{"formula": "ZrW₂/InGaP₂ (001) interface", "xc": "ML-r2SCAN with HSE06 band edges", "remark": "this method failed a lab check", "n-SBH [eV]": 0.67}
{"formula": "Be2PoO", "sg": "P31", "xc": "ML-r2SCAN+rVV10", "bulk modulus [GPa]": 83}
{"formula": "CeIr₆TiO₁₆", "sg": "P2₁/m", "xc": "ML-DFT (r2SCAN)", "bulk modulus [GPa]": 239}
{"formula": "Fr₄Be₃H₁₀", "sg": "Cmce", "case": "native Be interstitial (Beᵢ)", "xc": "ML-DD-RSH-CAM", "remark": "further charges may be stable", "(1+/0) donor level above the valence band [eV]": 4.24}